{"compound": "non-crystalline Si₀.₆₆Al₀.₃₂Ti₀.₀₂O₁.₂₄₉N₀.₃₉₄", "method": "ML-r²SCAN", "remark": "a learned potential made the glass", "formation energy [eV per atom]": -2.46}
{"compound": "amorphous Ge18Se43Te39", "method": "ML-r2SCAN+D3", "remark": "a learned potential made the glass", "formation energy [eV per atom]": -0.03}
{"compound": "amorphous Si52La48 oxynitride with 5% N", "method": "ML-r²SCAN", "remark": "a learned potential made the glass", "formation energy [eV per atom]": -3.25}
{"compound": "amorphous Si69Sr28La3 oxide", "method": "ML-r²SCAN", "remark": "a learned potential made the glass", "formation energy [eV per atom]": -3.07}
{"compound": "non-crystalline Si₀.₄₁Al₀.₃₃Y₀.₂₆O₁.₃₂₆N₀.₂₅₃", "method": "ML-r²SCAN", "remark": "a learned potential made the glass", "formation energy [eV per atom]": -2.89}
{"compound": "non-crystalline Si₀.₆₉Al₀.₃₁O₁.₅₅₆N₀.₁₉₂", "method": "ML-r²SCAN", "remark": "a learned potential made the glass", "formation energy [eV per atom]": -2.71}
{"compound": "amorphous Si46Y28Ta26 oxynitride with 23% N", "method": "ML-r²SCAN", "remark": "a learned potential made the glass", "formation energy [eV per atom]": -2.70}
{"compound": "non-crystalline As₃₀Ga₅Se₃₉S₂₆", "method": "ML-r2SCAN+D3", "remark": "a learned potential made the glass", "formation energy [eV per atom]": -0.08}
{"compound": "amorphous Ge38As17Se22Te23", "method": "ML-r2SCAN+D3", "remark": "a learned potential made the glass", "formation energy [eV per atom]": 0.01}
{"compound": "non-crystalline La₀.₇₈Mg₀.₂₂O₁.₂₈₈N₀.₀₆₈", "method": "ML-r²SCAN", "remark": "a learned potential made the glass", "formation energy [eV per atom]": -3.06}
{"compound": "amorphous Al51Si49 oxynitride with 37% N", "method": "ML-r²SCAN", "remark": "a learned potential made the glass", "formation energy [eV per atom]": -2.25}
{"compound": "non-crystalline Ge₅₃Sb₁₁S₂₂Te₁₄", "method": "ML-r2SCAN+D3", "remark": "a learned potential made the glass", "formation energy [eV per atom]": -0.02}
{"compound": "non-crystalline As₄₅Se₅₅", "method": "ML-r2SCAN+D3", "remark": "a learned potential made the glass", "formation energy [eV per atom]": -0.01}
{"compound": "amorphous Ge35Sb8Ga5Se20Te32", "method": "ML-r2SCAN+D3", "remark": "a learned potential made the glass", "formation energy [eV per atom]": -0.05}
{"compound": "non-crystalline Si₀.₇₃Ti₀.₁₉Mg₀.₀₈O₁.₁₀₄N₀.₅₄₄", "method": "ML-r²SCAN", "remark": "a learned potential made the glass", "formation energy [eV per atom]": -2.26}
{"compound": "non-crystalline Ge₂₈Si₈S₃₈Te₂₆", "method": "ML-r2SCAN+D3", "remark": "a learned potential made the glass", "formation energy [eV per atom]": -0.21}
{"compound": "amorphous Al86Mg14 oxynitride with 14% N", "method": "ML-r²SCAN", "remark": "a learned potential made the glass", "formation energy [eV per atom]": -2.77}
{"compound": "non-crystalline Sb₂₆Te₅₀Ga₂₄", "method": "ML-r2SCAN+D3", "remark": "a learned potential made the glass", "formation energy [eV per atom]": -0.16}
{"compound": "amorphous La58Si22Al20 oxide", "method": "ML-r²SCAN", "remark": "a learned potential made the glass", "formation energy [eV per atom]": -3.46}
{"compound": "non-crystalline Ge₁₄Sb₂₅Te₂₉Se₃₂", "method": "ML-r2SCAN+D3", "remark": "a learned potential made the glass", "formation energy [eV per atom]": -0.08}
{"compound": "non-crystalline Sb₂₇Si₅Se₆₈", "method": "ML-r2SCAN+D3", "remark": "a learned potential made the glass", "formation energy [eV per atom]": -0.16}
{"compound": "non-crystalline Si₀.₈Y₀.₁₇Mg₀.₀₃O₁.₇₂N₀.₁₁", "method": "ML-r²SCAN", "remark": "a learned potential made the glass", "formation energy [eV per atom]": -2.91}
{"compound": "amorphous Al18Te63Se19", "method": "ML-r2SCAN+D3", "remark": "a learned potential made the glass", "formation energy [eV per atom]": -0.19}
{"compound": "amorphous Al70Si24Ti6 oxide", "method": "ML-r²SCAN", "remark": "a learned potential made the glass", "formation energy [eV per atom]": -3.07}
{"compound": "non-crystalline 56.3MgO-28.7SiO₂-12.1Al₂O₃-2.9Y₂O₃ (mol%)", "method": "ML-r²SCAN", "remark": "a learned potential made the glass", "formation energy [eV per atom]": -3.01}
{"compound": "amorphous C94Sc6 oxide", "method": "ML-r²SCAN", "remark": "a learned potential made the glass", "formation energy [eV per atom]": -2.48}
{"compound": "non-crystalline 65.9SiO₂-11.7Al₂O₃-16.8MgO-5.6SrO (mol%)", "method": "ML-r²SCAN", "remark": "a learned potential made the glass", "formation energy [eV per atom]": -2.99}
{"compound": "non-crystalline 87.2SiO₂-6.4Al₂O₃-6.4TiO₂ (mol%)", "method": "ML-r²SCAN", "remark": "a learned potential made the glass", "formation energy [eV per atom]": -2.94}
{"compound": "non-crystalline As₇Si₈S₆₉Te₁₆", "method": "ML-r2SCAN+D3", "remark": "a learned potential made the glass", "formation energy [eV per atom]": -0.10}
{"compound": "amorphous As64Ta36 oxynitride with 6% N", "method": "ML-r²SCAN", "remark": "a learned potential made the glass", "formation energy [eV per atom]": -2.20}
{"compound": "non-crystalline 55.6Al₂O₃-38.7SiO₂-5.6Y₂O₃ (mol%)", "method": "ML-r²SCAN", "remark": "a learned potential made the glass", "formation energy [eV per atom]": -3.12}
{"compound": "non-crystalline 91.9GeO₂-8.1Sc₂O₃ (mol%)", "method": "ML-r²SCAN", "remark": "a learned potential made the glass", "formation energy [eV per atom]": -2.26}